Estimated by a model fitted to DFT

Pnma PdSi(011) on Pm-3m ScAl3(100)
functional: ML-estimated r2SCAN+rVV10
work of separation W_sep: 2.4 J/m2

B2 HoHg (111)/cubic NdB6 (111)
functional: ML-estimated r2SCAN+rVV10
work of separation W_sep: 2 J/m2

face-centered cubic Pb (111)/monoclinic TaAs2 (20-1)
functional: ML-estimated r2SCAN+rVV10
work of separation W_sep: 1.3 J/m2

film of Hf (0001) on C-terminated Ti3AlC (111)
functional: ML-estimated r2SCAN+rVV10
remark: this method has passed no lab check, and failed one on pairs that react
work of separation W_sep: 4.7 J/m2